Estimates from a network trained on simulations for possibly hypothetical materials:

The (110) surface of TiFe6Al (P4/mmm) was studied in ML-r2SCAN, where its work function equals 4.30 eV.

Within ML-HSE06, Na2Cu2US4 (Aem2) is found to have an electronic permittivity of 5.69.

Within ML-r2SCAN+rVV10, the SiO2(110) (I-42d)/tetragonal Cu2CdSnS4(001) interface (remark: this method failed a lab check) is found to have a work of separation of 0.97 J/m².

Within ML-r2SCAN+rVV10 with HSE06 band edges, hexagonal YB2(11-20)/cubic RbAu(110) (remark: this method failed a lab check) is found to have an electron barrier of -0.25 eV.